Machine-learning estimates, not calculations

{"compound": "SnO2", "space_group": "P42/mnm", "system": "Re migration by the interstitial mechanism, rutile, charge +1", "method": "ML-predicted HSE06", "migration barrier [eV]": 1.56}
{"compound": "Ga2O3", "space_group": "C2/m, No. 12", "system": "palladium interstitial migration, β-phase, neutral charge state", "method": "ML-predicted HSE06", "migration barrier [eV]": 0.33}
{"compound": "ZrO2", "space_group": "P42/nmc", "system": "In migration by the interstitial mechanism, tetragonal, charge +1", "method": "estimated r²SCAN", "migration barrier [eV]": 1.39}
{"compound": "ZnS", "space_group": "F-43m, No. 216", "system": "germanium interstitial migration, zinc-blende, 4+ charge state", "method": "ML-predicted HSE06", "migration barrier [eV]": 1.89}
{"compound": "HfO2", "space_group": "Pca21", "system": "Cu migration by the interstitial mechanism, polar orthorhombic, charge 0", "method": "surrogate HSE06", "migration barrier [eV]": 1.27}
{"compound": "ZrSiO4", "space_group": "I41/amd, No. 141", "system": "antimony interstitial migration, zircon-type, 3+ charge state", "method": "ML-HSE06", "migration barrier [eV]": 1.45}
{"compound": "Cu2O", "space_group": "Pn-3m, No. 224", "system": "tantalum interstitial migration, cuprite, 2+ charge state", "method": "ML-predicted r²SCAN", "migration barrier [eV]": 0.72}
{"compound": "CaF2", "space_group": "Fm-3m", "system": "Zr migration by the vacancy mechanism, fluorite-type, on Ca's site, paired with a vacancy of Ca, charge -2", "method": "ML-predicted HSE06", "migration barrier [eV]": 2.4}
{"compound": "ZnO", "space_group": "P63mc", "system": "Ti migration by the vacancy mechanism, wurtzite, on Zn's site, paired with a vacancy of Zn, charge 0", "method": "estimated r²SCAN", "migration barrier [eV]": 1.46}
{"compound": "GeO2", "space_group": "P42/mnm, No. 136", "system": "gallium interstitial migration, rutile, 1+ charge state", "method": "ML-estimated r²SCAN", "migration barrier [eV]": 0.55}
{"compound": "Si", "space_group": "Fd-3m", "system": "Ga migration by the vacancy mechanism, diamond-cubic, on Si's site, paired with a vacancy of Si, charge +1", "method": "surrogate r²SCAN", "migration barrier [eV]": 1.46}
{"compound": "C", "space_group": "Fd-3m", "system": "S migration by the interstitial mechanism, diamond-cubic, charge -2", "method": "ML-HSE06", "migration barrier [eV]": 3.89}
{"compound": "AlN", "system": "tantalum interstitial migration, neutral charge state", "method": "estimated r²SCAN", "migration barrier [eV]": 1.67}
{"compound": "ZnTe", "system": "molybdenum interstitial migration, 1+ charge state", "method": "ML-estimated HSE06", "migration barrier [eV]": 1.08}
{"compound": "TiN", "system": "diffusion of the H_N-Vac_N complex", "method": "estimated r²SCAN", "migration barrier [eV]": 2.25}
{"compound": "GaP", "system": "vanadium interstitial migration, 2+ charge state", "method": "estimated r²SCAN", "migration barrier [eV]": 1.46}
{"compound": "SiC", "space_group": "F-43m, No. 216", "system": "diffusion of the As_C-Vac_C complex, 3C, 2- charge state", "method": "ML-predicted HSE06", "migration barrier [eV]": 4.14}
{"compound": "GaN", "space_group": "P63mc", "system": "Zr migration by the interstitial mechanism, wurtzite, charge +4", "method": "ML-r²SCAN", "migration barrier [eV]": 1.68}
{"compound": "TiO2", "space_group": "P42/mnm, No. 136", "system": "ruthenium interstitial migration, rutile, neutral charge state", "method": "estimated HSE06", "migration barrier [eV]": 1.33}
{"compound": "Al2O3", "space_group": "R-3c, No. 167", "system": "iodine interstitial migration, corundum, 3+ charge state", "method": "estimated r²SCAN", "migration barrier [eV]": 2.88}